Machine-learning estimates, not calculations

compound & space group & system & theory & remark & result \\
\hline
θ-Al2O3 & - & V_Al defect paired with Sn occupying one Al site at nearest-neighbour distance & ML-HSE06 & - & charge-conserving binding energy for Sn_Al(-1) + v_Al(-3) → Sn_Al–v_Al(-4) -0.62 eV \\
SiC & P63mc & +2 state of substitutional Mg on the C sublattice diffusing with a C vacancy, 4H & ML-estimated r2SCAN & - & migration barrier 5.01 eV \\
polar orthorhombic HfO2 & - & La on Hf's site next to Mo on Hf's site & ML-estimated HSE06 & shallow levels aren't counted & thermodynamic +2/+1 level above the valence band 0.43 eV \\